Calculated results with some random noise added

Within approximate DFT-HSE06, the Si_Hf-Al_Zr associate in HfZrO4 (HZO) (Pc) (an ordered alloy) is found to have a binding energy (positive if they attract) (Al_Zr(-1) + Si_Hf(+1) → Al_Zr–Si_Hf(0)) of 0.83 eV.

Within approximate DFT-HSE06, the O_i-F_O associate in α-alumina (R-3c) (remark: F_O–O_i(-1) has rearranged away from the named sites) is found to have a binding energy (positive if they attract) (Fermi level at mid-gap) of 2.75 eV.

The F_i-Te_Si associate in Si (silicon) was studied in approximate DFT-HSE06, where its binding energy (positive if they attract) (between neutral defects) equals 1.91 eV.

Within approximate DFT-HSE06, the La_Zr-Ge_Zr associate in monoclinic zirconia is found to have a binding energy (positive if they attract) (Fermi level at the conduction band's bottom) of -0.03 eV.